Neither calculated nor measured, every value below is a machine-learned model's estimate of what the named method would find. Some random noise has been added.

For an O vacancy defect next to a substitutional Cu impurity at the La site in rhombohedral perovskite LaAlO₃, the ML-estimated hybrid DFT (HSE06) binding energy E_b (isolated defects minus complex) for neutral pair from neutral constituents is about 5.6 eV.
Within the ML-estimated hybrid DFT (HSE06) approximation, the binding energy (drop in energy from two distant neutral defects to one neutral pair) for one P atom in place of a host Mo atom as a nearest neighbour of Ga substituting for Te in 1L MoTe2 takes the value 1.65 eV.
The ML-estimated hybrid DFT (HSE06) binding energy (positive if they attract) (between neutral defects) for the (Wᵢ–Alᵢ) defect complex in sinoite (disilicon dinitride oxide) is about 2.3 eV.
ML-estimated hybrid DFT (HSE06) predicts the pair binding energy (neutral defects, positive if bound) for a pair made of an interstitial vanadium atom and an interstitial C atom in A-La2O3 to be 4.0 eV.
What does ML-estimated hybrid DFT (HSE06) give for the binding energy of the complex (neutral defects, positive = bound) of the Sc-Mo pair (Sc_i–Mo_i) in B4 ZnO? about 1.0 eV.
Q: What is the ML-estimated hybrid DFT (HSE06) association energy for neutral pair from neutral constituents (positive = bound) for the Al–N complex (Al_Ga–N_As) in CuAu-I ordered InGaAs2 (P-4m2, compositionally ordered alloy)? A: about 0.3 eV.
With ML-estimated hybrid DFT (HSE06), the defect-pair binding energy (all species neutral, positive for attraction) for a defect pair in 1L WSe2 with a vacancy left by a missing Se atom next to Mo at a site normally held by W is 0.6 eV.
Note that the ML-estimated hybrid DFT (HSE06) association energy for neutral defects (energy released on pairing) for S on O's site next to interstitial Pt in rutile TiO2 (P42/mnm) is 0.60 eV.
The Eb (neutral defects, energy released on pairing) that ML-estimated hybrid DFT (HSE06) assigns to the complex formed by substitutional Bi on the Ga site and the Li interstitial (Bi_Ga–Li_i) in Ga1 P1 is 0.6 eV.
ML-estimated hybrid DFT (HSE06) puts the defect-defect binding energy for the nearest-neighbour configuration of Cr occupying one W site and a single Sb atom replacing W in 1L WS2 (remark: all defects neutral) at about 0.96 eV.
In the ML-estimated hybrid DFT (HSE06) description of S on O's site next to interstitial S in rutile TiO2 (P42/mnm), the complex binding energy for neutral defects (positive means attraction) is 0.20 eV.
For a vacancy of Se next to Pd on Zn's site in zinc-blende ZnSe (F-43m), we find the ML-estimated hybrid DFT (HSE06) Eb (energy released on pairing) for neutral defects to be 2.2 eV.
For the boron-copper pair ($\mathrm{B_{Si}}$–$\mathrm{Cu_{Zr}}$) in zircon (ZrSiO$_{4}$), the ML-estimated hybrid DFT (HSE06) E$_{bind}$ (positive means attraction) for neutral pair from neutral constituents is 1.2 eV.
Applied to interstitial Ag next to interstitial Cu in 2H-WSe2 (P63/mmc), ML-estimated hybrid DFT (HSE06) gives the binding energy (positive if they attract) (between neutral defects) as 0.3 eV.
The ML-estimated hybrid DFT (HSE06) number for the pair binding energy of 1L MoS2 containing substitutional Se on the S site and the Sb-on-S substitution as nearest neighbours (remark: all defects neutral) is 0.0 eV.
[ML-estimated hybrid DFT (HSE06)] The pairing energy (neutral pair from neutral constituents, positive = bound) for Ca on Ti's site next to interstitial Ta in rutile TiO2 (P42/mnm) is 4.9 eV.
Result for Bi on F's site next to interstitial Cu in CaF2 (Fm-3m), ML-estimated hybrid DFT (HSE06) level, binding energy (positive if they attract) (between neutral defects): about 4.37 eV.
The ML-estimated hybrid DFT (HSE06) result for the pairing energy (neutral pair from neutral constituents, isolated defects minus complex) of a nearest-neighbor V_Be–Cr_Be pair in wurtzite BeO is 8.0 eV.
